Formula  Space group  Case  Functional  Remark  Result
PaSi$_{2}$Ni$_{6}$Sn$_{2}$Ge  R3m  -  ML-r²SCAN  -  modulus of rigidity 58 GPa
AlSb  P63mc  La on Al's site  ML-DD-RSH-CAM  further charges may be stable  (0/−) charge transition level above the VBM 1.6 eV
Ti$_{3}$Nb$_{3}$GaCo  P2/c  -  ML-PBEsol  -  predicted electronic band gap 0.0 eV
Y$_{2}$FeAlO$_{6}$  P2$_{1}$/c  (100) face  an ML model of the study of adsorption in HSE06+D4 (starting from r2SCAN's structures)  -  ΔE_H* (HSE06+D4) -0.8 eV
Ba$_{2}$ZnTeO$_{6}$  P2$_{1}$/c  -  ML-r²SCAN  -  high-frequency dielectric constant 4.2
Cu$_{3}$VTe$_{4}$  P$\bar{4}$3m  molybdenum dopant on a vanadium site ($\mathrm{Mo_{V}}$)  ML-r2SCAN+rVV10 with HSE06 band edges  further charges may be stable  (0/−) charge transition level above the VBM 1.0 eV
non-crystalline Sc$_{18.3}$Si$_{16.1}$Mg$_{3}$O$_{62.6}$  -  -  an ML model of a learned potential  -  density ρ 3.1 g/cm3
bilayer CdPSe3  -  -  ML-r2SCAN+rVV10  this method failed a lab check  interfacial work of separation 0.25 J m⁻²
GaAs/Al0.5625Ga0.4375As0.625P0.375 on InP(001)  -  -  ML-HSE06 with spin–orbit coupling  this method failed a lab check  valence band offset E$_{v}$(GaAs) − E$_{v}$(Al$_{0.5625}$Ga$_{0.4375}$As$_{0.625}$P$_{0.375}$) 0.4 eV
Tl(0001)/monoclinic tungsten trioxide-structured WO$_{3}$(001) interface  -  -  ML-r2SCAN+rVV10  this method failed a lab check  ideal work of separation (W$_{sep}$) 0.7 J m⁻²
Mn$_{2}$AuGa  Fm$\bar{3}$m  -  ML-r²SCAN  -  predicted electronic band gap 0.0 eV
HfAs$_{2}$Se$_{6}$  Fdd2  (010) face  ML-r²SCAN  -  E$_{vac}$ − E$_{VBM}$ 5.8 eV
SiGe$_{3}$/Al$_{2}$Si$_{2}$O$_{7}$ interface  -  -  ML-r2SCAN with hybrid band edges  a learned potential made the glass; this method failed a lab check  ΔE$_{c}$ (Al$_{2}$Si$_{2}$O$_{7}$ minus SiGe$_{3}$) 3.4 eV
ScZnInS$_{3}$  Cmcm  -  ML-r²SCAN  -  valence-band hole effective mass 0.7 m_0
Li(110)/fluorite-structured SrF$_{2}$(110) interface  -  -  ML-r2SCAN+rVV10  this method failed a lab check  ideal work of separation (W$_{sep}$) 0.6 J m⁻²
Na$_{7}$O$_{2}$At$_{3}$  I4/mmm  (001) face  ML-r²SCAN  -  E$_{vac}$ − E$_{VBM}$ 4.6 eV
hexagonal LaGa$_{2}$(0001)/rhombohedral RbHoS$_{2}$(10$\bar{1}$4) stack  -  -  ML-r2SCAN+rVV10 with HSE06 band edges  this method failed a lab check; 4f levels left out  n-SBH 0.4 eV
amorphous Si72Y28 oxynitride with 59% N  -  -  ML-r²SCAN  a learned potential made the glass  static dielectric constant ε$_{0}$ 11
GaAs(100)–Ca$_{2}$N interface  -  -  ML-r2SCAN with HSE06 band edges  this method failed a lab check  n-SBH 0.4 eV
amorphous Al62Li32Si6 oxide  -  -  ML-r2SCAN+rVV10  a learned potential made the glass  formation energy E$_{f}$ -3.0 eV per atom
amorphous Si56Al18Ca14Mg12 oxynitride with 27% N  -  -  ML-r²SCAN  a learned potential made the glass  static dielectric constant ε$_{0}$ 8
amorphous Mo74Al16B10 oxynitride with 35% N  -  -  ML-r2SCAN+rVV10  a learned potential made the glass  E 112 GPa
Pm-3m CoAl(110) on I-42d CuAlO2(110)  -  -  ML-r2SCAN+rVV10 with HSE06 band edges  this method failed a lab check  n-SBH 0.9 eV
Li(110)/orthorhombic perovskite-structured LaGaO$_{3}$(100) interface  -  -  ML-r2SCAN+rVV10 with HSE06 band edges  -  n-SBH 1.1 eV